O6Ni7 (R-3m, rhombohedral)
functional: ML-r2SCAN
magnitude of the spin polarization at the Fermi level: 0.3 %

Co6Pd9Pt5O20 (Cm, monoclinic)
functional: ML-r2SCAN
magnitude of the spin polarization at the Fermi level: 4.5 %